Approximate values from a learned model for real and hypothetical materials (not simulated directly)

compound & space group & theory & remark & predicted E$_{gap}$ [eV] \\
\hline
Cs$_3$Nd$_3$InNi$_4$O$_{12}$ & #174 & ML-DFT-HSE06 & 4f levels left out & 1.5 \\
Cs4ZnP2 & R-3m & ML-GW (G0W0 from r²SCAN) & - & 2.0 \\
trigonal Cu$_5$GaO$_4$ & P$\bar{3}$m1, no. 164 & ML-DFT-HSE06 & - & 1.3 \\
NaLiBi2Se4O16 & P-1 & ML-DFT-HSE06 & - & 5.1 \\
AlKRb$_2$Br$_6$ & Fm$\bar{3}$m, #225 & ML-DFT-HSE06 & - & 4.5 \\
Sc2Ni4WO10 & P21/c & ML-G0W0 with spin-orbit coupling & - & 3.0 \\
monoclinic Bi$_3$F$_{14}$K$_2$LiNa$_2$ & P2$_1$, no. 4 & ML-DFT-HSE06 & - & 6.1 \\
trigonal Bi$_{15}$Cd$_8$NbO$_{48}$ & P312, no. 149 & ML-DFT-HSE06 & - & 1.5 \\
orthorhombic CuH$_5$LaNa & Ama2, no. 40 & ML-DFT-HSE06 & - & 2.1 \\
orthorhombic Ni$_2$S$_4$V & Imma, no. 74 & ML-DFT-HSE06 & - & 0.0 \\
monoclinic CaCo$_6$O$_{14}$SSr$_4$ & Cc, no. 9 & ML-DFT-HSE06 & - & 2.5 \\
tetragonal Ba$_5$OS$_4$ & I4, no. 79 & ML-DD-r²SCANH with spin-orbit coupling & - & 3.9 \\
monoclinic Ba$_6$I$_3$PTe$_2$ & C2/m, no. 12 & ML-DFT-HSE06 & - & 0.0 \\
monoclinic CdMo$_2$O$_{10}$W$_2$Zn & Cm, no. 8 & ML-GW (G0W0 from r²SCAN) & - & 1.4 \\
orthorhombic As$_2$BaS$_4$ & Fmmm, no. 69 & ML-DFT-HSE06 & - & 2.0 \\
tetragonal Ca$_{16}$Ge$_8$Mg$_7$O$_{32}$Sn & I$\bar{4}$, no. 82 & ML-G0W0 with spin-orbit coupling & - & 2.8 \\
hexagonal Al$_2$O$_4$Ra & P6$_3$22, no. 182 & ML-DFT-HSE06 & - & 5.3 \\
orthorhombic Cr$_2$MgSe$_4$ & Cccm, no. 66 & ML-DFT-HSE06 & - & 1.3 \\
orthorhombic As$_6$Cd$_4$Te$_3$Zn$_2$ & Pnnm, no. 58 & ML-DFT-HSE06 & - & 1.0 \\
tetragonal LaMg$_3$O$_{12}$V$_4$ & I4/m, no. 87 & ML-DFT-HSE06 & - & 1.8 \\
GeCl2 & P42/mnm & ML-DFT-HSE06 & - & 2.5 \\
Pd2AsO6 & P42/mnm & ML-DFT-HSE06 & - & 0.0 \\
orthorhombic AgTe$_4$TlZn$_2$ & Pmn2$_1$, no. 31 & ML-DFT-HSE06 & - & 0.9 \\
orthorhombic InTe$_6$Y$_3$ & Cmc2$_1$, no. 36 & ML-DFT-HSE06 & - & 1.4 \\
tetragonal CaGa$_2$N$_4$Si & I$\bar{4}$2m, no. 121 & ML-DFT-HSE06 & - & 3.6 \\
Ca6Zr3Si8Ge4O36 & P-1 & ML-GW (G0W0 from r²SCAN) & - & 7.5 \\
tetragonal Cl$_6$NaPr$_2$ & P4$_2$/m, no. 84 & ML-DFT-HSE06 & 4f levels left out & 1.0 \\
SrMgZnH6 & F-43m & ML-DFT-HSE06 & - & 3.2 \\
Na8MgMnTe2O12 & Cm & ML-DFT-HSE06 & - & 2.8 \\
tetragonal Ba$_{16}$Hf$_3$O$_{48}$SnTi$_{12}$ & I4mm, no. 107 & ML-HSEsol & - & 3.6 \\
monoclinic O$_6$Sr$_5$ & C2/m, no. 12 & ML-HSEsol & - & 4.7 \\
rhombohedral Ba$_2$Br$_{11}$Hg$_2$Sb & R3m, no. 160 & ML-DFT-HSE06 & - & 2.7 \\